Estimates, from a fitted model

Each compound, then its ML-estimated band-gap energy [eV]
Ga5AgAs2S11: 2.50
LaY2S4Br: 2.72
Ba$_{3}$Bi$_{1.4}$La$_{0.6}$TeO$_{9}$: 2.54
NaAs$_{2}$SbS$_{6}$: 1.96
NaNb$_{3}$(BiS$_{3}$)$_{4}$: 1.10
Sc$_{0.7}$Gd$_{0.3}$VO$_{4}$: 3.42
Li$_{2}$PrTa$_{2}$S$_{7}$: 1.05
GaP$_{0.84}$Sb$_{0.16}$: 1.82